Machine-learning estimates, not calculations

estimated HSE06 run on rutile GeO2, F on O's site next to interstitial Li finished: binding energy when E_F lies at the valence band's top = -0.32 eV
ML-estimated HSE06 run on α-Al2O3, nearest-neighbour configuration of an extra Cl atom between lattice sites and a single Be atom replacing Al finished: fixed-charge binding energy (q = +1) = 1.6 eV